Mg2TaMn3GaPt21 (P1); ML-r²SCAN; 633 nm reflectance 61.1 %
LaIr₂GeSi (I4mm); ML-r²SCAN; 633 nm reflectance 46.0 %
La₄AgGa (C2/c); ML-r²SCAN; 633 nm reflectance 65.5 %
MgTa₃O₈ (Immm); ML-r²SCAN; 633 nm reflectance 9.6 %